Surrogate-model predictions

[surrogate hybrid DFT (HSE06)] ZrO2 in P21/c, Hf migration by the interstitial mechanism, monoclinic, charge 0: migration barrier = 2.59 eV
[surrogate DFT (r2SCAN)] TaN in P-6m2, La migration by the vacancy mechanism, WC-type, on N's site, paired with a vacancy of N: migration barrier = 5.15 eV